A fitted model's guesses for possibly hypothetical materials (not calculations).

crystal	space group	case	method	remark	result
Lu4ZrGe3O14	#166	neutral missing O atom (v_O), O-rich conditions	ML-r2SCAN	-	defect formation energy 5.11 eV
ML α-In2Se3 (tetrahedral In down)/RhTe2	-	-	ML-r2SCAN+rVV10 with HSE06 band edges	this method failed a lab check	Ec − EF at the interface 0.99 eV
a-Al77Ni12Co8N3 (density 2.918 g/cm³)	-	-	ML-r2SCAN+rVV10	a learned potential made the glass	per-atom formation energy 0.01 eV atom⁻¹
InGaP2(100) [P-4m2] [zincblende (110)] on top of SrCuAs(0001) [P63/mmc], fit 2	-	-	ML-r2SCAN+rVV10 with HSE06 band edges	-	band offset VBM(InGaP2) − VBM(SrCuAs) -1.24 eV
Hf3TiO8	#152	-	ML-r2SCAN	-	electronic dielectric permittivity εel (r2SCAN meta-GGA) 5.16
YbNiGe	#62	Yb_Ge–Ge_Yb double antisite, charge: 0	ML-r2SCAN	-	energy required to interchange two atoms on nearby lattice sites 2.96 eV
Y(0001)/LiAlO2(100)	-	-	ML-r2SCAN+rVV10	this method failed a lab check	reversible work per unit area to separate the interface into two free surfaces 1.03 J m-2
Ta(100) [Im-3m] on Na2S(111) [Fm-3m]	-	-	ML-r2SCAN+rVV10 with HSE06 band edges	this method failed a lab check	Ec − EF at the interface 0.03 eV